Crystal, Space group, Theory, Hole mass [m0]
CuAg3S2, R-3m, ML-r2SCAN+rVV10, 0.9
Ga8SiGe3O20, P321, ML-r2SCAN+U, 10
Cd2KFr2Cl7, I4/mmm, ML-r2SCAN+rVV10, 2.0
Mo6YLa35O72, P1, ML-r²SCAN, 12
RuTlH2Br8, P-1, ML-r2SCAN+rVV10, 3.0
Ba3B6O11(OH)2, Pc, ML-r²SCAN, 12
MgCa2PoO6, P2_1/c, ML-r2SCAN+U, 5
WSnSrBaO6, F-43m, ML-r2SCAN+U, 0.9
Zr2Nb4ZnMoO12, P1, ML-r2SCAN+U, 4
Sn2CaAg2Te4, C2/m, ML-r2SCAN+rVV10, 0.4
Ta6ErCsBr18, P-31c, ML-r2SCAN+rVV10, 5
Hg3H2V2O8, C2/c, ML-r2SCAN+rVV10, 1.9
Sr2NiC4, Ibam, ML-r²SCAN, 0.8
C20H10F2N2Ru2, P-1, ML-r2SCAN+rVV10, 12
Sc2CaSb2Se7, Cm, ML-r2SCAN+rVV10, 0.5
CrInBi2O6, P2_1/c, ML-r2SCAN+U, 2.4